Predictions of a model fitted to DFT for known or invented materials (not first-principles results)

Task: estimate the ML-r2SCAN+U result for CaNiGeO4 (Imma) (for T = 300 K).
Answer: median τ of heat-carrying phonons 10.3 ps